Machine-learning estimates, not calculations

formula, theory, remark, result
Ti(0001)/GaN(10−10) (wurtzite structure) interface, surrogate r2SCAN+rVV10, this method failed its lab check, separation work 3.37 J m-2
PtIn2(111) (Fm-3m)/ZrTe2(0001) (P-3m1), surrogate r2SCAN+rVV10, -, ideal work of separation (W_sep) 0.64 J m-2
Ti5Si3(0001) (P63/mcm)/Bi2GeTe4(0001) (R-3m), surrogate r2SCAN+rVV10, this method failed a lab check: work of separation, ideal work of separation (W_sep) 2 J m-2
W2C(010) (Pbcn)/Li(100) (Im-3m), surrogate r2SCAN+rVV10, -, ideal work of separation (W_sep) 3.01 J m-2
Zr3AlN(021) (Cmcm)/Co(110) (Fm-3m), surrogate r2SCAN+rVV10, -, ideal work of separation (W_sep) 4.28 J m-2
MgS(100) (Fm-3m)/Y3TaO7(010) (C2221), surrogate r2SCAN+rVV10, -, ideal work of separation (W_sep) 0.84 J m-2
Ta2Se(001) (P4/nmm)/VTc(100) (Pm-3m), surrogate r2SCAN+rVV10, -, ideal work of separation (W_sep) 2.04 J m-2
Ti2O(10-10) (P-3m1)/CaWO4(101) (I41/a), surrogate r2SCAN+rVV10, this method failed a lab check: work of separation, ideal work of separation (W_sep) 1.68 J m-2
LaCuO2(01-12) (R-3m)/Ba3Nb2O8(01-12) (R-3m), surrogate r2SCAN+rVV10, -, ideal work of separation (W_sep) 1.13 J m-2
Co2B(101) (I4/mcm)/ZnF2(100) (P42/mnm), surrogate r2SCAN+rVV10, this method failed a lab check: work of separation, ideal work of separation (W_sep) 0.99 J m-2
Nb5Se4(100) (I4/m)/RbN3(112) (I4/mcm), surrogate r2SCAN+rVV10, this method failed a lab check: work of separation, ideal work of separation (W_sep) 0.29 J m-2
PtGe2(010) (Pnnm)/PaAs(100) (Fm-3m), surrogate r2SCAN+rVV10, -, ideal work of separation (W_sep) 1.92 J m-2
Pt3Sn(111) on NaF(001) (rock salt structure), surrogate r2SCAN+rVV10, this method failed a lab check: a work of adhesion's change between two substrates, separation work 0.42 J m-2
Sr2GeSe4(010) (Ama2)/Rh2O3(010) (Pbcn), surrogate r2SCAN+rVV10, -, ideal work of separation (W_sep) 1.15 J m-2
Ta2B(101) (I4/mcm)/MoN(10-10) (P63mc), surrogate r2SCAN+rVV10, -, ideal work of separation (W_sep) 4.56 J m-2
AgTcO4(112) (I41/a)/Zn3Mo2O9(001) (P21/m), surrogate r2SCAN+rVV10, -, ideal work of separation (W_sep) 0.75 J m-2
LaAsTe(101) (Pnma)/SrAs(10-10) (P-62m), surrogate r2SCAN+rVV10, -, ideal work of separation (W_sep) 0.89 J m-2
Ag2BaS2(0001) (P-3m1)/Au2O3(110) (Fdd2), surrogate r2SCAN+rVV10, -, ideal work of separation (W_sep) 1.31 J m-2
V2C(010) (Pbcn)/ScAlN2(110) (Pmc21) [wurtzite (10-10)], surrogate r2SCAN+rVV10, this method failed a lab check: work of separation, ideal work of separation (W_sep) 3.63 J m-2
Pb(001) on NaCl(110) (rock salt structure), surrogate r2SCAN+rVV10, this method failed a lab check: a work of adhesion's change between two substrates, separation work 0.28 J m-2
Au(111) (Fm-3m)/Lu2WO6(100) (P2/c), surrogate r2SCAN+rVV10, this method failed a lab check: work of separation, ideal work of separation (W_sep) 0.73 J m-2
Cu3Au(110) (Pm-3m)/Cu2SnTe3(010) (Imm2), surrogate r2SCAN+rVV10, -, ideal work of separation (W_sep) 1.34 J m-2
Fe4N(100) (Pm-3m)/Bi2OS2(001) (P4/nmm), surrogate r2SCAN+rVV10, this method failed a lab check: work of separation, ideal work of separation (W_sep) 2.6 J m-2
YB2(10-10) (P6/mmm)/Ni3N(11-21) (P6322), surrogate r2SCAN+rVV10, -, ideal work of separation (W_sep) 4.78 J m-2
Pt(100) (Fm-3m)/SrBi2Ta2O9(100) (Cmc21), surrogate r2SCAN+rVV10, this method failed a lab check: work of separation, ideal work of separation (W_sep) 1.61 J m-2
MgB2(10-11) (P6/mmm)/Nb(110) (Im-3m), surrogate r2SCAN+rVV10, -, ideal work of separation (W_sep) 3.61 J m-2
Rb2TeCl6(110) (Fm-3m)/ZrO2(110) (Pca21), surrogate r2SCAN+rVV10, -, ideal work of separation (W_sep) 0.43 J m-2
Ni3Si(111) (Pm-3m)/YSi(010) (Cmcm), surrogate r2SCAN+rVV10, -, ideal work of separation (W_sep) 2.77 J m-2
NiTe2(0001) (P-3m1)/MoSi2(101) (I4/mmm), surrogate r2SCAN+rVV10, -, ideal work of separation (W_sep) 1.17 J m-2
Ru(10-10) (P63/mmc)/Ni3Se2(10-11) (R32), surrogate r2SCAN+rVV10, -, ideal work of separation (W_sep) 2.97 J m-2
Fe(110) (Im-3m)/Al(100) (Fm-3m), surrogate r2SCAN+rVV10, -, ideal work of separation (W_sep) 3.91 J m-2
AgMg(110)/Sn-terminated SrSnO3(010) (orthorhombic perovskite structure) interface, surrogate r2SCAN+rVV10, this method failed a lab check: a work of adhesion's change between two substrates, separation work 2.11 J m-2